Learned estimates of DFT results for possibly hypothetical materials (not simulated directly).

B1 Ba1 O4 Y1 (space group P2_1/m)
functional: ML-r2SCAN+rVV10
shear modulus: 43.4 GPa

As6 Cu1 Na1 Si6 (space group Pmm2)
functional: ML-DFT-r2SCAN
electron effective mass: 0.37 m_e

Ca0.4Si0.38Zr0.22O1.6 glass
functional: ML-r2SCAN with HSE06's shift
remark: a learned potential made the glass; this method failed a lab check
predicted Tauc gap: 5.72 eV

a-SiO2/a-HfO2 (oxide layer: 75% Dy + 25% Y)
functional: ML-DFT-r2SCAN
remark: a learned potential made the glass; this method failed a lab check; the HfO2 is largely crystalline
threshold shift: -0.388 V

Nb1 V1 W6 (space group Cmmm)
functional: ML-DFT-r2SCAN
plasma frequency: 6.59 eV

Si1−xGex (x = 0.125)/InxAl1−xP (x = 0.25) heterojunction on Ge(110)
functional: ML-HSE06+SOC
remark: this method failed a lab check
hole barrier from the first layer into the second: 0.79 eV

GaAs1−xSbx (x = 0.6875)/AlAs heterojunction on GaAs(001)
functional: ML-HSE06+SOC
remark: this method failed a lab check
hole barrier from the first layer into the second: 1.48 eV

Ge2 O7 Ra2 Sn1 (space group P2_12_12)
functional: ML-r2SCAN+U
remark: without LO-TO splitting
highest zone-center phonon: 856 cm-1